# Surrogate-model predictions for materials that may not exist (not first-principles results)

With ML-r²SCAN+rVV10, we obtain for a (010)-oriented surface of CrCoIr₃ (P-1) an electron work function of 4.96 eV.

Calculations on a-Si–Mg–O–N (31.1 at.% Si, 5.9 at.% Mg, 52.9 at.% O and 10.1 at.% N) with ML-r²SCAN+rVV10 (remark: a learned potential made the glass) yield a formation energy of -2.61 eV atom⁻¹.

With ML-r²SCAN+U, we obtain for BiCoRhO₆ (P312) a Drude plasma energy ħΩ_p of 1.36 eV.

Calculations on LaMn₂GeP (I4mm) with ML-r²SCAN yield a B_0 of 76 GPa.

With ML-r²SCAN+rVV10 with HSE06 band edges, we obtain for hexagonal MoSe₂ (0001) on top of cubic GaP (110) a valence band offset of MoSe₂ with respect to GaP of 0.42 eV.

With ML-DD-RSH-CAM, we obtain for a S vacancy in La₆BeCdIn₂S₁₄ (Ima2) (remark: further charges may be stable) a (+/0) CTL above the VBM of 2.24 eV.

Calculations on FeZrSi amorphous alloy (atomic ratio Fe:Zr:Si = 71:10:19) with ML-r²SCAN (remark: a learned potential made the glass) yield a mass density ρ_m of 6.94 g/cm³.

Calculations on SrV3C4 (Cm) with ML-r²SCAN yield a B_0 of 160 GPa.